# Estimates from a network trained on simulations (not simulated directly)

formula, symmetry, case, method, remark, result
Sr10Te2Mo3O17, #11, -, ML-HSE, -, optical dielectric constant 4.28
BaGeIr2O6, R-3, (0001) surface, ML-r²SCAN, -, ionization potential 1.39 eV
Mg3Sc2Al2ZnAg2, #44, -, ML-r²SCAN, -, ΔH_f -0.24 eV/atom
YCo2Al, Fm-3m, -, ML-r²SCAN, -, estimated band gap E_g 0.00 eV
GdIrO3, #62, -, ML-HSE, -, optical dielectric constant 6.43
CuSe2 on diamond(111), -, -, ML-r²SCAN, -, interfacial energy σ 3.35 J m⁻²
amorphous Si72C14N14 at 2.555 g/cm³, -, -, ML-r²SCAN+rVV10, a learned potential made the glass, tensile modulus 161 GPa
BiRhO3, #161, -, ML-r²SCAN, without LO-TO splitting, highest Γ-point phonon frequency 609 cm⁻¹
ZrGa5Ge3AuO16, #82, -, ML-r²SCAN, -, bulk modulus K 113 GPa
ZrTi4Si3O16, #141, -, ML-HSE, without LO-TO splitting, highest Γ-point phonon frequency 1020 cm⁻¹
"junction between In0.9375Ga0.0625P and GaAs, pseudomorphic on InP(001)", -, -, ML-HSE06 + spin-orbit coupling, this method failed a lab check, valence band step from GaAs to In0.9375Ga0.0625P -0.58 eV
Pd4InSi, #62, (0 0 1) slab, ML-r²SCAN, -, electron work function 4.49 eV